Estimates, from a fitted model

Columns: ML-estimated band gap [electron volts]; ML-estimated volume per atom [Å^3]
LaBiCuO3 | 1.57, 16.02
LaFeCo3P3O15 | 1.97, 11.64
Zn2As0.25Sb0.75N3 | 1.92, 12.63
YMg3H6Cl3O6 | 6.65, 11.96
Si0.75P0.25 | 1.09, 19.40
Cd5Ga2Se8 | 1.90, 26.6
SrHf4(CoO4)3 | 2.86, 11.65
AgSTeTm | 1.68, 25.2
LiSbS0.1Te1.9 | 0.35, 27.7
Sr2LaNbO6 | 3.99, 14.84
zinc nitride fluoride | 3.28, 13.10
Mg1.98Cu0.02SiO4 | 6.08, 10.04
CaGa2Sb2 | 0.30, 27.3
Ga2CuAgSe4 | 1.66, 23.1
Al0.13In0.87Sb | 0.44, 33.4
BaFe1.6468Co0.1432Se3 | 0.33, 25.5
La2.94Nd0.06InGe0.5S7 | 2.54, 24.0
HgSnBr | 1.47, 30.2
BaCd2Sb0.06P1.94 | 1.25, 25.4
Ag2In2Se6Sn | 1.30, 26.6
Bi3WO7 | 2.76, 14.51
Li0.63Ag0.37GaS2 | 3.25, 20.5
Rb3Li2TmCl8 | 7.33, 26.9
Na2ZrTeO6 | 3.64, 11.91